Estimates from a network trained on simulations for real and hypothetical materials (not calculations)

Q: What does ML-r²SCAN+rVV10 give for a-Fe30N49H21 (density 2.062 g/cm³) (remark: a learned potential made the glass)?
A: The Young's modulus E is 106 GPa.

Task: estimate the ML-r²SCAN+rVV10 result for amorphous P63Y37 oxide (remark: a learned potential made the glass).
Answer: Young's modulus E 65 GPa

Q: What does ML-r²SCAN+rVV10 give for amorphous Si57B28Rb15 oxide (remark: a learned potential made the glass)?
A: The Young's modulus E is 39.4 GPa.

Task: estimate the ML-DFT (r2SCAN) result for Co69Zr14Cr3B14 metallic glass (remark: a learned potential made the glass; the modulus is about 15% above a fully relaxed glass's).
Answer: Young's modulus E 150 GPa

Q: What does ML-r²SCAN+rVV10 give for a-Ti63N7F30 (density 2.265 g/cm³) (remark: a learned potential made the glass)?
A: The Young's modulus E is 129 GPa.

Task: estimate the ML-r²SCAN+rVV10 result for amorphous 54.5SnO2·21.2In2O3·24.2GeO2 (remark: a learned potential made the glass).
Answer: Young's modulus E 110 GPa

Q: What does ML-r²SCAN+rVV10 give for amorphous 54ZrO2·42PbO·4BaO (remark: a learned potential made the glass)?
A: The Young's modulus E is 60 GPa.

Task: estimate the ML-r²SCAN+rVV10 result for amorphous Sn69Ga23As8 oxide (remark: a learned potential made the glass).
Answer: Young's modulus E 124 GPa

Task: estimate the ML-r²SCAN+rVV10 result for a-(La2O3)0.51(Bi2O3)0.49 (remark: a learned potential made the glass).
Answer: Young's modulus E 51.9 GPa

Task: estimate the ML-r²SCAN+rVV10 result for amorphous 64.6SnO2·31.2SiO2·4.2Al2O3 (remark: a learned potential made the glass).
Answer: Young's modulus E 99 GPa

Task: estimate the ML-r²SCAN+rVV10 result for a-Zr0.8La0.2O0.76N0.76 (remark: a learned potential made the glass).
Answer: Young's modulus E 127 GPa

Task: estimate the ML-r²SCAN+rVV10 result for amorphous Sn70In16La14 oxide (remark: a learned potential made the glass).
Answer: Young's modulus E 115 GPa

Task: estimate the ML-r²SCAN+rVV10 result for a-Zr0.44Y0.35Hf0.21O0.894N0.621 (remark: a learned potential made the glass).
Answer: Young's modulus E 133 GPa

Task: estimate the ML-r²SCAN+rVV10 result for amorphous 80.6SiO2·7.5B2O3·11.8ZrO2 (remark: a learned potential made the glass).
Answer: Young's modulus E 58 GPa

Q: What does ML-r²SCAN+rVV10 give for amorphous B51Si27P22 oxide (remark: a learned potential made the glass)?
A: The Young's modulus E is 42.8 GPa.

Q: What does ML-r²SCAN+rVV10 give for a-Ge5Te4Se18S73 (remark: a learned potential made the glass)?
A: The Young's modulus E is 10.6 GPa.

Task: estimate the ML-r²SCAN+rVV10 result for amorphous Pt89Hf11 oxide (remark: a learned potential made the glass).
Answer: Young's modulus E 83 GPa

Task: estimate the ML-r²SCAN+rVV10 result for amorphous 73.8HfO2·19B2O3·7.1TiO2 (remark: a learned potential made the glass).
Answer: Young's modulus E 117 GPa

Task: estimate the ML-r²SCAN+rVV10 result for amorphous 78.6Ta2O5·21.4ZnO (remark: a learned potential made the glass).
Answer: Young's modulus E 93 GPa

Task: estimate the ML-r²SCAN+rVV10 result for amorphous Cu80Pb20 oxide (remark: a learned potential made the glass).
Answer: Young's modulus E 53 GPa

Q: What does ML-DFT (r2SCAN) give for Co64Zr12B24 metallic glass (remark: a learned potential made the glass; the modulus is about 15% above a fully relaxed glass's)?
A: The Young's modulus E is 177 GPa.

Q: What does ML-r²SCAN+rVV10 give for amorphous 83TeO2·17ZnO (remark: a learned potential made the glass)?
A: The Young's modulus E is 45.8 GPa.

Q: What does ML-r²SCAN+rVV10 give for amorphous La70Si19Sr11 oxide (remark: a learned potential made the glass)?
A: The Young's modulus E is 75 GPa.

Q: What does ML-r²SCAN+rVV10 give for amorphous 77.9ZnO·19.5WO3·2.6Ga2O3 (remark: a learned potential made the glass)?
A: The Young's modulus E is 72 GPa.

Task: estimate the ML-r²SCAN+rVV10 result for a-As49Sb26B14Te11 (remark: a learned potential made the glass).
Answer: Young's modulus E 36.6 GPa

Task: estimate the ML-r²SCAN+rVV10 result for amorphous 33.3Al2O3·34.7HfO2·32PbO (remark: a learned potential made the glass).
Answer: Young's modulus E 91 GPa

Task: estimate the ML-r²SCAN+rVV10 result for amorphous 33.9B2O3·27.4Al2O3·38.7MgO (remark: a learned potential made the glass).
Answer: Young's modulus E 90 GPa

Q: What does ML-r²SCAN+rVV10 give for amorphous La61Ni39 oxide (remark: a learned potential made the glass)?
A: The Young's modulus E is 80 GPa.

Q: What does ML-DFT (r2SCAN) give for Co75Si14B11 metallic glass (remark: a learned potential made the glass; the modulus is about 15% above a fully relaxed glass's)?
A: The Young's modulus E is 173 GPa.

Q: What does ML-r²SCAN+rVV10 give for amorphous 53WO3·47ZrO2 (remark: a learned potential made the glass)?
A: The Young's modulus E is 61 GPa.

Task: estimate the ML-r²SCAN+rVV10 result for amorphous 70.5SiO2·25.9HfO2·3.6La2O3 (remark: a learned potential made the glass).
Answer: Young's modulus E 73 GPa

Q: What does ML-r²SCAN+rVV10 give for amorphous Sb22Ge28Te34S16 (remark: a learned potential made the glass)?
A: The Young's modulus E is 26.2 GPa.